NaF(100) [Fm-3m] on top of V2O5(001) [P2_1/m] by ML-r²SCAN+rVV10 (remark: this method failed a lab check) => work per unit area to separate the interface into two free surfaces 0.19 J/m^2
Sb(0001) [R-3m] on top of Si3Ge(112) [P-4m2] [diamond structure (110)] by ML-r²SCAN+rVV10 (remark: this method failed a lab check) => work per unit area to separate the interface into two free surfaces 0.96 J/m^2